Estimates from a network trained on simulations for materials that may not exist:

compound	symmetry	functional	bulk modulus [GPa]
BeGe2Te3Se2	Fd-3m	ML-r²SCAN+rVV10	48
Mo3Ti5	P2/m	ML-r²SCAN	155
CoNi3O6	R3	ML-r²SCAN+rVV10	239
AlCuMgLi	Cm	ML-r²SCAN	65